Values estimated by a neural network for known or invented materials (not first-principles results).

ML-DFT-r2SCAN predicts that the (010) surface plane of IrSnS in P21/c has a mean tensile surface stress (τ_11 + τ_22)/2 of 0.14 N/m.